Estimated by a model fitted to DFT

estimated HSE gives the Sc_Si-Cl_i complex in 4H-silicon carbide a pair binding energy for Sc_Si^{-} + Cl_i^{-} ⇌ (Sc_Si-Cl_i)^{2-} (positive = bound) of 0.29 eV.